Calculated results with some random noise added

compound	symmetry	system	functional	remark	result
polar orthorhombic HfO2	-	La in place of one Hf atom beside a F atom occupying an O site	approximate HSE06	the host may rearrange around F_O–La_Hf(+2)	+2/+1 level relative to the VBM 0.21 eV
m-ZrO2	-	O monovacancy and Cl at a site normally held by O on neighbouring sites	approximate HSE06	Cl_O–v_O(+5) may not be converged; the host may rearrange around Cl_O(+3)	pair binding energy at total charge +5 -0.13 eV
β-Ga2O3	-	Hf substituting for Ga and substitutional C on the O site on neighbouring sites	approximate HSE06	-	thermodynamic charge transition level (+1/-1) from the valence band 3.67 eV
tetragonal GeO2	-	empty O lattice site in the first coordination shell of the O monovacancy	approximate HSE06	v_O–v_O(+4) may not be converged	pair binding energy (v_O(+2) + v_O(+2) → v_O–v_O(+4)) -0.6 eV
Hf0.5Zr0.5O2 in hafnia's polar orthorhombic form, with Hf and Zr in alternate (001) planes	-	1NN complex of interstitial H with a vacancy left by a missing Hf atom	approximate HSE06	v_Hf–H_i(-5) may not be converged; v_Hf can rearrange into a lower defect	binding energy (positive if they attract) (v_Hf(-4) + H_i(-1) → v_Hf–H_i(-5)) 0.05 eV
bixbyite In2O3	-	Al on In's site next to Zn on In's site	approximate HSE06	the host may rearrange around Al_In–Zn_In(+1)	CBM-referenced depth of ε(+1/0) 2.29 eV
zinc-blende GaAs	-	nearest-neighbor pair of a H interstitial and Zn replacing a Ga atom	approximate HSE06	-	binding energy with pair and constituents neutral 2.41 eV
silicon	-	one In atom in place of a host Si atom adjacent to a single Co interstitial	approximate HSE06	at or just beyond a band edge in HSE06	transition level below conduction band (+1/0) 1.17 eV
Al2O3	-	Ga_i^+1, θ-phase	approximate r2SCAN	-	long-range migration barrier (along [0 1 0]) 0.76 eV
AlAs	F-43m	Sb migration by the interstitial mechanism, zinc-blende, charge +1	approximate r2SCAN	-	migration enthalpy (in all three dimensions) 0.88 eV
hafnon, HfSiO4	-	single F atom replacing O paired with the Hf monovacancy at nearest-neighbour distance	approximate HSE06	v_Hf(-4) may not be converged	fixed-charge binding energy (q = -3) 2.62 eV
wurtzite GaN	-	Mn substituting for Ga	approximate HSE06	-	ε(+1/0) above the valence band maximum 0.66 eV
rhombohedral YOF	-	Ti(Y) diffusing via V(Y) in charge state -2	approximate r2SCAN	In r2SCAN the search met a form with two or more host atoms on other elements' sites, 2.3 eV under the path's top; The lowest form's or the saddle's largest moves, in the smaller cell and then in HSE06, add up to over 0.8 Å, so HSE06's value is less sure	migration barrier (within the (0 0 1) plane) 4.18 eV
wurtzite AlN	-	Ge on Al's site next to interstitial H	approximate HSE06	-	binding energy (attraction positive) for Ge_Al(+1) + H_i(+1) → Ge_Al–H_i(+2) -0.41 eV
4H-SiC	P63mc	complex of a single P atom replacing C and a single C vacancy at nearest-neighbour separation	approximate HSE06	-	binding energy (positive if they attract) (Fermi level at the valence band's top) -0.17 eV
bulk 2H-WS2	-	complex of molybdenum on the tungsten site and a vacant sulfur site	approximate HSE06	-	binding energy (positive if they attract) (between neutral defects) -0.04 eV
rutile SnO2	P42/mnm	Nb on the Sn sublattice with a single Al atom replacing Sn as its nearest neighbour	approximate HSE06	-	equilibrium binding energy at the valence band's top -0.35 eV
SiGe	F-43m	Li migration by the interstitial mechanism, ordered zinc-blende, charge +1	approximate HSE06	-	migration enthalpy (in all three dimensions) 0.69 eV
β-Si3N4	-	nearest-neighbor pair of a magnesium atom occupying a silicon site and carbon in place of one nitrogen atom	approximate HSE06	C_N–Mg_Si can rearrange into a lower defect	0/-1 level relative to the VBM 1.78 eV
zinc-blende BAs	-	Ti_int^+1, unpaired electrons: 3	approximate HSE06	If the spin changes on the way, to 1 unpaired electrons, the barrier in r2SCAN could be as low as 2.75 eV; If the spin changes on the way, to 1 unpaired electrons, the barrier in HSE06 could be as low as 2.76 eV	activation energy for migration (in all three dimensions) 3.53 eV
YF3	-	Hf interstitial, q = +2, orthorhombic	approximate r2SCAN	At the highest saddle the closed shell isn't the lowest electronic state	diffusion barrier (along [0 1 0]) 1.56 eV
Y2O3	Ia-3	F on O moving with a neighbouring V_O in charge state +3, bixbyite	approximate HSE06	The guest and the vacancy have formal charges of one sign, so they may repel, and be kept together only by the definition	activation energy for migration (in all three dimensions) 1.21 eV
SrTiO3	-	Ag interstitial in the +1 charge state, tetragonal	approximate r2SCAN	-	long-range migration barrier (in all three dimensions) 0.93 eV
wurtzite ZnO	P63mc	first-neighbour pair formed by Si occupying one Zn site and Cl on the O sublattice	approximate HSE06	-	association energy for Cl_O(+1) + Si_Zn(+2) → Cl_O–Si_Zn(+3) -1.7 eV